Machine-learning estimates, not calculations

C [Fd-3m], interstitial Mn next to interstitial Na | ML-HSE06 | pair binding energy for a Fermi level at mid-gap: -0.32 eV
GaAs, W on interstitial sites carrying total charge 0, zinc-blende | ML-r2SCAN | migration barrier: 1.38 eV
β-Ga2O3 [C2/m], Zn occupying one Ga site paired with Sc on the Ga sublattice at nearest-neighbour distance | ML-estimated HSE06 | binding energy (positive if they attract) (Sc_Ga(0) + Zn_Ga(-1) → Sc_Ga–Zn_Ga(-1)): 0.06 eV
YOF, B interstitial, q = +1, rhombohedral | ML-estimated r2SCAN | migration barrier: 1.04 eV